Surrogate-model predictions

{"compound": "diamond cubic Si", "system": "single C interstitial paired with interstitial Mn at nearest-neighbour distance", "method": "ML-predicted HSE06", "equilibrium binding energy at mid-gap [eV]": 2.13}
{"compound": "HfO2", "space_group": "P21/c", "system": "interstitial P diffusion, monoclinic, charge +1", "method": "estimated r2SCAN", "long-range migration barrier [eV]": 2.26}
{"compound": "Al2O3", "space_group": "C2/m", "system": "diffusing I interstitials in the +1 charge state, θ-phase", "method": "ML-r2SCAN", "migration barrier [eV]": 0.36}
{"compound": "4H-SiC", "space_group": "P63mc", "system": "complex of a P_Si substitution and an extra, interstitial Cr atom", "method": "ML-estimated HSE06", "defect-pair binding energy for P_Si(+1) + Cr_i(-1) → P_Si–Cr_i(0) [eV]": 0.9}